Estimated by a model fitted to DFT

half-Heusler ZrCoBi(110) on rhombohedral KPrS2(10-14) was studied in estimated r2SCAN+rVV10, where its separation work equals 0.88 J/m^2.
Within estimated r2SCAN+rVV10, tetragonal TiAl3(001) on hexagonal ZnO(11-20) (remark: this method failed a lab check: work of separation) is found to have a separation work of 2.71 J/m^2.